| crystal | symmetry | case | functional | remark | result |
|---|---|---|---|---|---|
| Fe(110) on YVO4(110) (zircon structure) | - | - | ML-r2SCAN+rVV10 | this method failed a lab check | interface separation energy 1.43 J m⁻² |
| tetragonal Zr4RhIr | #97 | - | ML-r2SCAN | - | estimated band-gap energy 0.00 eV |
| cubic potassium arsenide | #217 | - | ML-r2SCAN+rVV10 | - | estimated band-gap energy 0.76 eV |
| amorphous Ti27Lu4.8Si2.4O65.9 | - | - | ML-r2SCAN | a learned potential made the glass | ε_s 24.6 |
| rhombohedral Ru2MgIrAl4 | #166 | one iridium and one magnesium atom with their lattice sites swapped, charge: 0 | ML-r2SCAN | - | site-exchange energy for two neighboring atoms 1.43 eV |
| interface of β-Al0.75In0.5Ga0.75O3 with β-Al1.5In0.25Ga0.25O3 on β-Al1.5In0.5O3(−201) | - | - | an ML model of a dielectric-dependent hybrid with spin–orbit coupling | this method failed a lab check | VBO (first layer relative to the second layer) 0.51 eV |
| SrY8Sn6Ir3Pd | C2221 | Ir and Sr on each other's sites, charge: 0 | ML-r2SCAN | - | site-exchange energy for two neighboring atoms 3.59 eV |
| (100)-oriented orthorhombic GdPt2 surface | #65 | - | ML-r2SCAN | - | E_vac − E_F 3.59 eV |
| triclinic S2BiV3(PO4)6 | #1 | - | ML-r2SCAN+U | - | bulk elastic modulus 69 GPa |
| (110)-oriented quadruple perovskite TbCu3Fe4O12 surface | - | from the bulk band edges | ML-r2SCAN+U+rVV10 | 4f levels left out | valence band maximum below the vacuum level 6.70 eV |
| ZrO2 covered by Co3Cu, with 2 O/nm² at the interface | - | - | ML-r2SCAN | a learned potential made the glass; this method failed a lab check | EWF 4.54 eV |
| P6_3/mmc Ti(10-11)/R-3m GaGeTe(0001) Schottky contact | - | - | ML-r2SCAN+rVV10 with HSE06 band edges | this method failed a lab check | electron Schottky barrier 0.68 eV |
| rhombohedral Si2H9C10N3O6 | #155 | - | ML-r2SCAN+rVV10 | - | hole effective mass 8.2 m_e |
| BaFe2S4 | Cccm | at 300 K | ML-r2SCAN+rVV10 | - | isotopically pure κ_ph 4.0 W/(m K) |
| monoclinic zinc pyrovanadate | #15 | - | ML-PBEsol+U | without LO-TO splitting | highest optical phonon frequency at Γ 972 1/cm |
| (100)-oriented tetragonal CsGaSe2 surface | #92 | - | ML-r2SCAN | - | valence band maximum below the vacuum level 5.03 eV |